Values estimated by a neural network for materials that may not exist.

## molybdenum(V) oxide (Mo2O5) (Pnna, orthorhombic), oxygen interstitial migration, ion charge: 3, path: the easiest
ML-r2SCAN+U on a learned potential's paths results
migration barrier: 0.9 eV